Estimates for ideal, clean interfaces

{"compound": "cubic GaP (100) deposited on rhombohedral BiFeO3 (11-20)", "method": "ML-predicted r²SCAN+rVV10", "work per unit area to separate the interface into two free surfaces [J/m^2]": 1.59}